Formula, Space group, Functional, Remark, Result
La9Ga2B2As12Ir8, P-3m1, ML-DFT-r2SCAN, -, bulk elastic modulus 118 GPa
Rb2Se (111) (Fm-3m)/Pr2O2S (101) (I4/mmm) heterointerface, -, ML-r2SCAN+rVV10 with HSE06 band edges, 4f levels left out, valence band offset ΔEv (positive if lower in Pr2O2S) 0.22 eV
C8H8CuN4S2, Fmm2, ML-r2SCAN+rVV10, -, electron effective mass m* 13.6 m₀
In3AuLa4, P4/mmm, ML-DFT-r2SCAN, -, bulk resistivity at room temperature 75 uOhm cm